Machine-learning estimates, not calculations

Calculations on Ge on Zr's site next to Si on O's site in monoclinic ZrO2 in P21/c with estimated HSE06 (remark: shallow levels aren't counted) yield a (0/-2) level relative to the valence band maximum of 3.41 eV.

Calculations on the Ta_Zn-C_Zn associate in zinc-blende ZnTe with estimated HSE06 (remark: shallow levels aren't counted) yield a (+1/-1) level relative to the valence band maximum of 1.56 eV.

With surrogate HSE06, we obtain for the Y_B-K_B associate in c-BN (remark: shallow levels aren't counted) a (+2/+1) level relative to the valence band maximum of 0.36 eV.

Calculations on Ga on Ti's site next to La on Ti's site in rutile TiO2 in P42/mnm with ML-HSE06 (remark: shallow levels aren't counted) yield a (0/-1) level relative to the valence band maximum of 0.71 eV.